ML estimates for known or invented materials:

ML-r2SCAN predicts that the Re/4H-SiC (0001) metal-semiconductor junction has an interfacial energy of 1.90 J/m².